Estimated by a model fitted to DFT

Formula & Symmetry & Case & Method & Result \\
\hline
HfZrO4 & Pc & Ca on Hf's site next to Sc on Hf's site, an ordered alloy & ML-predicted HSE06 & binding energy E$_b$ (Fermi energy at the conduction band edge, energy cost of separating the pair) -0.28 eV \\
anatase TiO2 & I41/amd & Ge on Ti's site next to interstitial Fe & ML-predicted HSE06 & binding energy E$_b$ (Fermi level at the host's own trapped hole's level, energy cost of separating the pair) 0.17 eV \\
wurtzite gallium mononitride & P6$_3$mc, hexagonal & Hf–O defect pair (Hf$_\text{Ga}$–O$_\text{i}$) & surrogate HSE06 & binding energy E$_b$ (Fermi energy at the conduction band edge, energy cost of separating the pair) 1.67 eV \\
rock salt magnesium monoxide & - & C–N defect pair (CO–NO) & ML-HSE06 & binding energy E$_b$ (C$_\text{O}$ (q = +3) + N$_\text{O}$ (q = 0) ⇌ (C$_\text{O}$-N$_\text{O}$) (q = +3), energy cost of separating the pair) 3.63 eV \\
4H-carborundum & - & Au–N defect pair (AuSi–NC) & estimated HSE06 & binding energy E$_b$ (Au$_\text{Si}$ (q = 0) + N$_\text{C}$ (q = +1) ⇌ (Au$_\text{Si}$-N$_\text{C}$) (q = +1), energy cost of separating the pair) 0.78 eV \\
diamond cubic elemental silicon & - & Ag–Cu defect pair (Ag$_\text{Si}$–Cu$_\text{i}$) & estimated HSE06 & binding energy E$_b$ (neutral pair from neutral constituents, energy cost of separating the pair) 1.23 eV \\
α-quartz germanium(IV) oxide & - & N–Ti defect pair (NO–TiGe) & ML-predicted HSE06 & binding energy E$_b$ (neutral pair from neutral constituents, energy cost of separating the pair) -0.24 eV \\
germanium-I & - & Te–O defect pair (Te$_\text{Ge}$–O$_\text{i}$) & ML-estimated HSE06 & binding energy E$_b$ (Fermi energy at mid-gap, energy cost of separating the pair) 0.11 eV \\
zinc-blende GaSb & F-43m & interstitial Cu next to interstitial F & estimated HSE06 & binding energy E$_b$ (Cu$_\text{i}$ (q = +1) + F$_\text{i}$ (q = -1) ⇌ (Cu$_\text{i}$-F$_\text{i}$) (q = 0), energy cost of separating the pair) 0.39 eV \\
hafnium(IV) oxide & Pca2$_1$, orthorhombic & Al–O defect pair (Al$_\text{Hf}$–O$_\text{i}$) & estimated HSE06 & binding energy E$_b$ (Fermi energy at mid-gap, energy cost of separating the pair) 0.2 eV \\
wurtzite ZnO & P63mc & C on O's site next to Cl on O's site & ML-predicted HSE06 & binding energy E$_b$ (Fermi energy at mid-gap, energy cost of separating the pair) 0.23 eV \\
θ-aluminum(III) oxide & C2/m, monoclinic & C–N defect pair (C$_\text{Al}$–N$_\text{i}$) & estimated HSE06 & binding energy E$_b$ (C$_\text{Al}$ (q = +1) + N$_\text{i}$ (q = +1) ⇌ (C$_\text{Al}$-N$_\text{i}$) (q = +2), energy cost of separating the pair) 1.12 eV \\